Calculated results with some random noise added

The nearest-neighbour configuration of one H atom in an interstitial position and one C atom in place of a host N atom in BN (F-43m) was studied in approximate HSE06, where its ε(0/-2) above the valence band maximum equals 5.04 eV.
Y substituting for Ge next to one Al atom in place of a host Ge atom in α-quartz GeO2 was studied in approximate HSE06 (remark: Al_Ge–Y_Ge can rearrange into a lower defect; the host may rearrange around Al_Ge–Y_Ge(+2); Y_Ge can rearrange into a lower defect; the host may rearrange around Y_Ge(+2); a lower state of Y_Ge(+2) may be missing), where its energy lowering upon pairing, Al_Ge(0) + Y_Ge(+2) → Al_Ge–Y_Ge(+2) equals 0.58 eV.
A carbon atom occupying a nitrogen site next to carbon at a nitrogen site in orthorhombic Si2N2O was studied in approximate HSE06, where its Fermi-level-dependent binding energy at the conduction band's bottom equals -0.72 eV.
The As-on-Si substitution as a nearest neighbour of the As_Si substitutional defect in α-quartz SiO2 was studied in approximate HSE06 (remark: the host may rearrange around As_Si–As_Si(0)), where its binding energy (positive if they attract) (Fermi level at mid-gap) equals 1.02 eV.
Within approximate r2SCAN, interstitially diffusing He carrying total charge 0 in La2O3 (P-3m1) (hexagonal) (remark: The lowest form's or the saddle's largest moves, in the smaller cell and then in HSE06, add up to over 0.8 Å, so HSE06's value is less sure) is found to have an energy barrier for diffusion (excluding formation) (within the (0 0 1) plane) of 1.22 eV.
The H interstitial directly beside H at an interstitial site in InGaZnO4 (P2/m) (an ordered alloy) was studied in approximate HSE06, where its binding energy associated with H_i(+1) + H_i(+1) → H_i–H_i(+2) equals -0.29 eV.
Ga at a site normally held by Mg and Ga occupying one Mg site on neighbouring sites in MgO (Fm-3m) was studied in approximate HSE06, where its depth of the +2/0 level below the CBM equals 0.77 eV.
Within approximate HSE06, the Ge-on-Y substitution paired with Ge on the Y sublattice at nearest-neighbour distance in bixbyite Y2O3 is found to have a binding energy of the pair in charge state -2 of 0.28 eV.
The first-neighbour pair formed by a single Al vacancy and substitutional Ga on the Al site in α-Al2O3 (R-3c) was studied in approximate HSE06 (remark: Ga_Al–v_Al(+3) can rearrange into a lower defect; Ga_Al–v_Al can rearrange into a lower defect; v_Al(+3) can rearrange into a lower defect; the host may rearrange around v_Al(+3); v_Al can rearrange into a lower defect), where its binding energy (positive if they attract) (Fermi level at the valence band's top) equals -0.33 eV.
Within approximate HSE06, the F_O-S_O complex in β-Ga2O3 is found to have a binding energy (positive if they attract) (F_O(+1) + S_O(+2) → F_O–S_O(+3)) of -0.1 eV.
Within approximate HSE06, Li on Zn's site next to N on Se's site in zinc-blende ZnSe (F-43m) is found to have a binding energy (positive if they attract) (Li_Zn(-1) + N_Se(-1) → Li_Zn–N_Se(-2)) of -0.54 eV.
Within approximate HSE06, La occupying one Hf site in the first coordination shell of a single C atom replacing O in monoclinic HfO2 is found to have a thermodynamic +3/+2 level above the valence band of 2.8 eV.
Within approximate HSE06, a nearest-neighbor pair of Si in place of one N atom and O replacing a N atom in β-Si3N4 (remark: the host may rearrange around O_N(0)) is found to have an association energy for O_N(0) + Si_N(-1) → O_N–Si_N(-1) of 1.09 eV.
Within approximate HSE06, a N atom occupying a Si site beside an Au_Si substitution in silicon is found to have a transition level above valence band (0/-1) of 0.33 eV.
As at a N site next to a Li_Ga substitution in alpha-GaN was studied in approximate HSE06 (remark: As_N–Li_Ga can rearrange into a lower defect), where its +1/0 thermodynamic level (from VBM) equals 0.66 eV.
Within approximate HSE06, Mg at an Al site beside substitutional Mg on the Al sublattice in rhombohedral LaAlO3 (R-3c) is found to have a binding energy (Fermi level at mid-gap) of -0.1 eV.